Interstitial sulfur (S(i)) in strontium indium sulfide SrIn2S4 [Fddd] (in the growth regime where the defect forms most readily) was studied in ML-r2SCAN with HSE06 band edges (remark: further charges may be stable), where its energy of defect formation with the Fermi level at the gap centre equals 0.85 eV. Within ML-r2SCAN+rVV10, melt-quenched amorphous silicon boron aluminum oxynitride (Si0.35B0.33Al0.32O1.26N0.277) (remark: a learned potential made the glass) is found to have a modulus of elasticity of 90 GPa. Within ML-DFT (r2SCAN), LiY2SbO6 [P21/c] is found to have an isotopically pure average lattice thermal conductivity at room temperature (r2SCAN, BTE) of 3.01 W m⁻¹ K⁻¹. Within ML-hybrid DFT (HSE06), the tin telluride SnTe2 [I4122] is found to have a predicted electronic band gap of 0.49 eV. Within ML-r2SCAN+rVV10, C6H5NO4Se [P21/c] is found to have a predicted electronic band gap of 2.90 eV. Within ML-r2SCANh, the lithium niobium aluminum oxide Li2Nb2Al2O9 [C2/m] is found to have a static dielectric constant ε0 of 14.1. Within ML-r2SCAN with HSE06's shift, melt-quenched amorphous Ta0.52Bi0.25Nb0.23Ox (remark: a learned potential made the glass; this method failed a lab check) is found to have a predicted Tauc gap energy ET of 4.15 eV. Within ML-r2SCAN+rVV10, Ge4SiS6 [Cc] is found to have a shear modulus G of 11.7 GPa. Within ML-r2SCAN with HSE06 band edges, a titanium vacancy defect (VTi) in titanium oxide TiO2 [P21/c] (remark: further charges may be stable) is found to have a (0/-1) level relative to the valence band maximum of 1.44 eV. Within ML-DFT (r2SCAN), the sodium cadmium tantalum oxide Na3Cd2TaO6 [C2/m] is found to have a high-frequency dielectric constant ε∞ (r2SCAN) of 3.73. Within ML-DFT (r2SCAN), an isolated Ti solute atom in Fe [P63/mmc] is found to have a solution energy relative to the elemental solute of -0.54 eV. Within ML-DFT (r2SCAN), the magnesium plutonium oxide Mg2PuO4 [Pbam] is found to have a hole effective mass mh* of 7.4 m₀. Within ML-r2SCAN0, LuDy(InO3)2 [R-3] (remark: 4f levels left out) is found to have a predicted electronic band gap of 5.40 eV. melt-quenched amorphous In–Ge–Se (4 at.% In, 9 at.% Ge and 87 at.% Se) was studied in ML-r2SCAN+rVV10 (remark: a learned potential made the glass), where its gravimetric density equals 4.33 g/cm³. Within ML-r2SCAN with hybrid band edges, a-B0.6La0.4O0.91N0.39/GaAs (remark: a learned potential made the glass; this method failed a lab check) is found to have a conduction band offset (B0.6La0.4O0.91N0.39 relative to GaAs) of 2.25 eV. Within ML-DFT (r2SCAN), ScAs on 3C-SiC(110) is found to have an interfacial energy of 2.58 J/m2. ScCu3Ga2 intermetallic [P-3m1] was studied in ML-DFT (r2SCAN), where its bare plasma frequency ωpl equals 5.31 eV. Within ML-DFT (r2SCAN), AlB3RuC5N8 [Pm] is found to have a compression modulus of 108 GPa. Within ML-DFT (r2SCAN), Ti3FeCoRu intermetallic [Pmmn] is found to have a bare plasma frequency ωpl of 3.76 eV. Within ML-r2SCAN+rVV10, MoP (10-10) on top of ThSe2 (001) (remark: this method failed a lab check) is found to have a work per unit area to separate the interface into two free surfaces of 0.91 J/m2. a RhTe2 contact to ML h-BN was studied in ML-r2SCAN+rVV10, where its work per unit area to rigidly separate the interface equals 0.25 J/m2. Within ML-DFT (r2SCAN), Th3Ti2Cu5Te5N5 [P1] is found to have a me* of 1.85 m₀. Within ML-DFT (r2SCAN), Tb4As4O11S [Pc] is found to have a high-frequency dielectric constant ε∞ (r2SCAN) of 4.42. Within ML-DFT (r2SCAN), the hafnium bismuth lead oxide Hf14Bi3Pb7O48 [Cm] (300 K) is found to have an isotopically pure lattice thermal conductivity of 3.5 W m⁻¹ K⁻¹. Within ML-DFT (r2SCAN), an isolated O solute atom in Rh [P63/mmc] is found to have a solution energy relative to the elemental solute of 0.79 eV. Within ML-DFT (r2SCAN), C3H5LiO4 [P21/c] is found to have a hole effective mass mh* of 9.9 m₀. Within ML-r2SCAN+U+rVV10, Fr4KMn2Br6Cl3 [P21] is found to have a predicted electronic band gap of 4.09 eV. melt-quenched amorphous Ba0.49Sn0.31Zn0.2Ox was studied in ML-r2SCAN+rVV10 (remark: a learned potential made the glass), where its modulus of elasticity equals 58 GPa. Within ML-r2SCAN+rVV10, Mn2HfSe6 [P6mm] is found to have a shear modulus G of 19.6 GPa. CsAlAs2O7 [P-1] was studied in ML-hybrid DFT (HSE06), where its high-frequency dielectric constant equals 2.75. Within ML-r2SCAN+U, ordered Mg0.5Hg0.5CuO2 [Cmce] is found to have a hole effective mass mh* of 1.75 m₀. Al2SiO5 [P-1] was studied in ML-hybrid DFT (HSE06), where its predicted electronic band gap equals 7.91 eV.